Surrogate-model predictions (not first-principles results)

We ran ML-r2SCAN+rVV10 on 1L SnO/1T-TaSe₂ and found that its unrelaxed work of adhesion is 0.2 J/m^2.